- Na$_{2}$ZrSn$_{3}$Os$_{2}$ (P$\bar{1}$, no. 2): ML-r²SCAN, quasi-harmonic to first order mean linear thermal expansion at 300 K by r2SCAN 13.6 10⁻⁶/K
- ordered Mg$_{0.25}$Cd$_{0.75}$S (P$\bar{4}$3m, no. 215), (100) surface plane, from the bulk band edges: ML-r²SCAN+rVV10 ionization potential 6.01 eV
- Ag$_{2}$TlPdBr$_{6}$ (P$\bar{1}$, no. 2): ML-r²SCAN+rVV10 electron effective mass 1.44 m_e
- LuZr$_{2}$Se$_{3}$ (P$\bar{3}$m1, no. 164), neutral selenium vacancy, Se-rich conditions: ML-DFT-r2SCAN formation energy 3.65 eV